Machine-learning estimates, not calculations

We ran ML-r2SCAN on interstitial Pd diffusion in BAs (F-43m) (zinc-blende, charge 0) and found that its migration barrier is 1.05 eV.
When interstitial Sn, q = +2 in CaF2 (Fm-3m) (fluorite-type) is calculated with surrogate r2SCAN, the migration barrier is 1.7 eV.